A fitted model's guesses for materials that may not exist (not calculations)

[ML-r2SCAN+rVV10] bilayer CrSiTe3 (remark: this method failed a lab check): separation work = 0.27 J/m^2
[ML-GGA-PBEsol] Y2Sc4Si3S3 (I41/amd, no. 141): estimated VBM–CBM gap = 0.0 eV
[ML-r2SCAN+rVV10 with HSE06 band edges] interface between TiN (001) and HfSiO4 (100): barrier height ΦBn = 1.7 eV
[ML-r2SCAN+U] CuSi2O5 (Pmma, no. 51): hole effective mass = 9 m0
[ML-r2SCAN+rVV10 with HSE06 band edges] P6222 NbSi2(0001) on P63mc AlN(10-10) (remark: this method failed a lab check): barrier height ΦBn = 2.5 eV
[ML-r²SCAN] amorphous FeNiP alloy (atomic ratio Fe:Ni:P = 60:25:15) (remark: a learned potential made the glass): volumetric mass density = 7.6 g/cm3
[ML-r2SCAN+rVV10] LiTiV2S4 (P-3m1), (10-12) surface: ionisation energy = 4.3 eV
[ML-r2SCAN+rVV10] SeCdBiI(001) slab (Pmma, no. 51): ionisation energy = 5.4 eV
[ML-r²SCAN] HfSn3O2As2 (P3m1, no. 156): shear modulus = 26 GPa
[ML-r2SCAN on a learned potential's paths] palmierite-type Sr3V2O8, strontium vacancy migration, ion charge: 2, path: the easiest: activation barrier for hopping = 1.1 eV
[ML-r²SCAN] amorphous Fe62B28Co10 (remark: a learned potential made the glass): volumetric mass density = 7.3 g/cm3
[ML-r²SCAN] Ca9Ti5NiSn3Rh4 (P21/m, no. 11): estimated VBM–CBM gap = 0.0 eV
[ML-r²SCAN] Os on amorphous ZrO2 (remark: a learned potential made the glass; this method failed a lab check): metal gate effective work function = 4.5 eV
[ML-HSE] ZnSnF6 (R-3), interstitial F (remark: further charges may be stable): ε(+1/0) − Ev = 0.9 eV
[ML-HSE06 with spin–orbit coupling] AlP0.4375As0.5625/ZnSe heterostructure, strained to Si0.25Ge0.75 (001) (remark: this method failed a lab check): conduction band offset ΔEc (positive if lower in AlAs0.5625P0.4375) = 0.1 eV
[ML-r2SCAN+U] GdMnO3 (R-3c, no. 167): Drude plasma frequency = 2.3 eV
[ML-HSE] a-GaGeAsSe (atomic ratio Ga:Ge:As:Se = 12:13:14:61) (remark: a learned potential made the glass): estimated band gap excluding tail states = 2.2 eV
[ML-HSE] ordered Na2LiSb0.875P0.125 (P63/mmc, no. 194): ΔEf = -0.6 eV atom⁻¹
[ML-r2SCAN+rVV10] interface between Pt3Sn (111) and Nb-ended NbB2 (0001) (remark: this method failed a lab check): work of interfacial separation per unit area = 4.9 J/m^2
[ML-r2SCAN, quasi-harmonic to first order] Ho2MgC2 (I4/mmm): mean linear thermal expansion coefficient at 300 K from r2SCAN = 8 10⁻⁶/K
[ML-r2SCAN+rVV10 with HSE06 band edges] ordered MgTe0.5Se0.5 (I-42d, no. 122), Cr_Mg (remark: further charges may be stable): ε(+1/0) − Ev = 0.8 eV
[ML-HSE] TiMnIrSi (F-43m, no. 216): estimated VBM–CBM gap = 1.4 eV
[ML-HSE06 with spin–orbit coupling] Ge0.5Si0.5/In0.0625Al0.125Ga0.8125P0.875Sb0.125 heterostructure, strained to Si0.75Ge0.25 (001) (remark: this method failed a lab check): conduction band offset ΔEc (positive if lower in Si0.5Ge0.5) = 0.2 eV
[an ML model of the study of adsorption in HSE06+D4 (starting from r2SCAN+rVV10's structures)] Rb2TlBr5(110) slab (P4/mmm, no. 123): E_ads of CO (HSE06+D4) = -0.1 eV
[ML-HSEsol] Na2AgAuO2 (Fmmm, no. 69): estimated VBM–CBM gap = 2.3 eV
[ML-HSE06 with spin–orbit coupling] Al0.375Ga0.625Sb/In0.0625Al0.9375As0.5625Sb0.4375 on GaSb(001) (remark: this method failed a lab check): valence band offset ΔEv (positive if lower in In0.0625Al0.9375As0.5625Sb0.4375) = 0.4 eV
[ML-rev-vdW-DF2] Cs2(O2)I (C2/m, no. 12): ΔEf = -1.3 eV atom⁻¹
[ML-r2SCAN+U] CaNiGe2O6 (C2/c), (010) surface, from the bulk band edges: ionisation energy = 7.1 eV
[ML-r2SCAN+rVV10] Fm-3m LaS(100) on Pm-3m NbO(100) (remark: this method failed a lab check): interface separation energy = 1.9 J/m^2
[ML-r2SCAN+rVV10] interface between Cu (111) and C-ended Ti3AlC (001) (remark: this method failed a lab check): work of interfacial separation per unit area = 3.1 J/m^2
[ML-r²SCAN] amorphous Fe49Ti35Y16 (remark: a learned potential made the glass): formation energy per atom = 0.1 eV atom⁻¹
[ML-r²SCAN] Sc2BMoN5 (Cmc21, no. 36): electron effective mass = 0.9 m0